Estimated by a model fitted to DFT

crystal	space group	system	method	remark	result
monoclinic Ga2O3	-	missing Ga atom next to a N atom at an interstitial site	ML-predicted HSE06	shallow levels aren't counted	transition level for 0/-1 relative to the VBM 2.24 eV
HfZrO4	Pc	boron atom occupying a zirconium site next to a chromium interstitial, an ordered alloy	ML-estimated HSE06	shallow levels aren't counted	-1/-2 thermodynamic level (from VBM) 4.91 eV
theta-Al2O3	C2/m	Ga_Al-S_O complex	estimated HSE06	shallow levels aren't counted	energy of the +3/+2 transition above the valence band top 0.22 eV
rutile SnO2	-	Sb substituting for Sn in the first coordination shell of an extra Be atom between lattice sites	surrogate HSE06	shallow levels aren't counted	+3/+1 level, VBM-referenced 2.67 eV
monoclinic HfO2	-	Sc_Hf-Cr_i complex	surrogate HSE06	shallow levels aren't counted	ε(+3/+2) above the valence band maximum 1.38 eV
diamond	-	nearest-neighbour configuration of Be on the C sublattice and F at an interstitial site	ML-predicted HSE06	shallow levels aren't counted	energy of the 0/-1 transition above the valence band top 0.93 eV
zinc-blende ZnSe	F-43m	Al_Zn-V_Zn complex	ML-estimated HSE06	shallow levels aren't counted	transition level for +1/0 relative to the VBM 0.33 eV
wurtzite GaN	P63mc	first-neighbour pair formed by an extra H atom between lattice sites and the Fe_i defect	estimated HSE06	shallow levels aren't counted	transition level for +2/+1 relative to the VBM 1.78 eV
rhombohedral LaAlO3	-	nearest-neighbor pair of P at a La site and Mn in place of one La atom	estimated HSE06	shallow levels aren't counted	-2/-3 level, VBM-referenced 4.27 eV
monoclinic ZrO2	-	complex of Hf substituting for Zr and substitutional Cu on the Zr site at nearest-neighbour separation	ML-estimated HSE06	shallow levels aren't counted	+2/+1 level, VBM-referenced 0.21 eV
silicon	-	Mn interstitial and Pd on the Si sublattice on neighbouring sites	estimated HSE06	shallow levels aren't counted	transition level above valence band (0/-1) 0.99 eV
diamond-cubic Ge	Fd-3m	nearest-neighbor pair of Zn replacing a Ge atom and Hf at a Ge site	ML-estimated HSE06	shallow levels aren't counted	0/-1 level, VBM-referenced 0.07 eV
wurtzite AlN	P63mc	As at a site normally held by N in the first coordination shell of the Cl_i defect	surrogate HSE06	shallow levels aren't counted	ε(+3/+2) − E_V 0.37 eV
4H-SiC	-	first-neighbour pair formed by Cl on the C sublattice and a single Sn atom replacing C	ML-predicted HSE06	shallow levels aren't counted	location of ε(+1/0) above the valence band edge 2.56 eV
bulk hexagonal BN	-	nearest-neighbour configuration of a single Mg atom replacing B and a vacancy on the B sublattice	ML-HSE06	shallow levels aren't counted	transition level for 0/-1 relative to the VBM 2.28 eV
hexagonal La2O3	-	In occupying one La site adjacent to Sn on the La sublattice	estimated HSE06	shallow levels aren't counted	-1/-3 charge-state transition energy above the VBM 4.72 eV